## GeRu4Zn3 (R-3m)
ML-DFT (r2SCAN) results
imaginary part of the dielectric constant at a wavelength of 633 nm: 9.0

## CuDyGa4In2 (P21)
ML-DFT (r2SCAN) results
imaginary part of the dielectric constant at a wavelength of 633 nm: 33.9

## AgCa3Sn4 (P4/mmm)
ML-DFT (r2SCAN) results
imaginary part of the dielectric constant at a wavelength of 633 nm: 11.9

## Bi2Fe5In3Pd20 (P4/mmm)
ML-DFT (r2SCAN) results
imaginary part of the dielectric constant at a wavelength of 633 nm: 27.1

## CoLa2Ni6Pd11Sc4 (Pmc21)
ML-DFT (r2SCAN) results
imaginary part of the dielectric constant at a wavelength of 633 nm: 23.0

## Yb3Zn3Bi4 (I-43d)
ML-DFT (r2SCAN) results
imaginary part of the dielectric constant at a wavelength of 633 nm: 19.3

## Ga2Ni4Sr2Y (C2/m)
ML-DFT (r2SCAN) results
imaginary part of the dielectric constant at a wavelength of 633 nm: 14.4

## Be2Ge4InRh7Sr2 (P4/mbm)
ML-DFT (r2SCAN) results
imaginary part of the dielectric constant at a wavelength of 633 nm: 17.1

## Au6Pt5Rh5 (P-43m)
ML-DFT (r2SCAN) results
imaginary part of the dielectric constant at a wavelength of 633 nm: 21.9

## Ga2In2MgTi2Zn (P2/m)
ML-r2SCAN+rVV10 results
imaginary part of the dielectric constant at a wavelength of 633 nm: 23.8

## Ir2PtTi2 (P-3m1)
ML-DFT (r2SCAN) results
imaginary part of the dielectric constant at a wavelength of 633 nm: 28.2

## CrCuNiZn (F-43m)
ML-DFT (r2SCAN) results
imaginary part of the dielectric constant at a wavelength of 633 nm: 19.6

## In3Ni12Si (P4/mmm)
ML-DFT (r2SCAN) results
imaginary part of the dielectric constant at a wavelength of 633 nm: 19.5

## Ca2P3Pt2 (Cmcm)
ML-DFT (r2SCAN) results
imaginary part of the dielectric constant at a wavelength of 633 nm: 11.7

## Cu4HfNi (F-43m)
ML-DFT (r2SCAN) results
imaginary part of the dielectric constant at a wavelength of 633 nm: 23.4

## Mg2PdTi (P4/mmm)
ML-DFT (r2SCAN) results
imaginary part of the dielectric constant at a wavelength of 633 nm: 18.0

## Ag7AuGaPd7Rh8Ti8 (P-1)
ML-DFT (r2SCAN) results
imaginary part of the dielectric constant at a wavelength of 633 nm: 28.4

## Au6VZn2 (Fmmm)
ML-DFT (r2SCAN) results
imaginary part of the dielectric constant at a wavelength of 633 nm: 21.8

## AlCMo2 (R-3m)
ML-DFT (r2SCAN) results
imaginary part of the dielectric constant at a wavelength of 633 nm: 18.0

## BSn2Zr6 (P-62m)
ML-DFT (r2SCAN) results
imaginary part of the dielectric constant at a wavelength of 633 nm: 20.2

## BiCa2Ge3N2 (I4/mmm)
ML-r2SCAN+rVV10 results
imaginary part of the dielectric constant at a wavelength of 633 nm: 8.8

## Au2FePb (Pmmn)
ML-DFT (r2SCAN) results
imaginary part of the dielectric constant at a wavelength of 633 nm: 22.9

## Sb4Y2Zn (P-4m2)
ML-r2SCAN+rVV10 results
imaginary part of the dielectric constant at a wavelength of 633 nm: 12.5

## SrInAs (P63/mmc)
ML-r2SCAN+rVV10 results
imaginary part of the dielectric constant at a wavelength of 633 nm: 9.1